Surrogate-model predictions for possibly hypothetical materials (not first-principles results).

amorphous Fe39Hf30La21Ti10 oxide; ML-DFT (r2SCAN) (remark: a learned potential made the glass); static dielectric constant 19.9
amorphous In37Sb10Te53; ML-DFT (r2SCAN) (remark: a learned potential made the glass); static dielectric constant 25.4
amorphous titanium strontium oxide (Ti₀.₆₃Sr₀.₃₇O₁.₆₃); ML-DFT (r2SCAN) (remark: a learned potential made the glass); static dielectric constant 19.3
amorphous zirconium lanthanum tungsten oxide (Zr₀.₅₈La₀.₃₅W₀.₀₇O₁.₈₉₅); ML-DFT (r2SCAN) (remark: a learned potential made the glass); static dielectric constant 23.6